Machine-learning estimates, not calculations

* rhombohedral KErS<sub>2</sub>(10-11) with an orthorhombic Sc<sub>2</sub>S<sub>3</sub>(001) overlayer: ML-predicted r2SCAN+rVV10 separation work 0.59 J/m²
* Immm CsS(010) on C2/m ZnV2O6(10-1): ML-predicted r2SCAN+rVV10 separation work 0.53 J/m²
* Au(001)/YB-terminated YB<sub>2</sub>(11−21) (aluminium diboride type) interface: ML-predicted r2SCAN+rVV10 (remark: this method has passed no lab check, and failed one on pairs that react) ideal work of separation (W<sub>sep</sub>) 2.71 J/m²
* α-CdP<sub>2</sub>(100) with an orthorhombic ScGe<sub>2</sub>(010) overlayer: ML-predicted r2SCAN+rVV10 (remark: this method failed a lab check: work of separation) separation work 1.43 J/m²
* C2/m Ni3Sn4(100) on Pm-3m SrHg(100): ML-predicted r2SCAN+rVV10 separation work 2.06 J/m²
* CaFe2O4-type SrIn<sub>2</sub>O<sub>4</sub>(101) with a cubic CoSi<sub>2</sub>(111) overlayer: ML-predicted r2SCAN+rVV10 (remark: this method failed a lab check: work of separation) separation work 1.62 J/m²
* fcc Co(100) with a tetragonal Cr<sub>5</sub>B<sub>3</sub>(101) overlayer: ML-predicted r2SCAN+rVV10 separation work 5.27 J/m²
* P-3m1 CaMg2Sb2(0001) on Fm-3m KH(100): ML-predicted r2SCAN+rVV10 separation work 0.64 J/m²